Q: What does ML-DFT-r2SCAN give for Ca5Ge3 deposited on 4H-SiC(0001)?
A: The interface energy per unit area is 1.63 J m⁻².

Task: estimate the ML-DFT-r2SCAN result for the amorphous SiO2/HfO2 interface modified by an oxide layer of 75 at.% Pa and 25 at.% Ta on a cation basis (remark: a learned potential made the glass; this method failed a lab check; the HfO2 is largely crystalline).
Answer: gate threshold voltage shift -0.207 V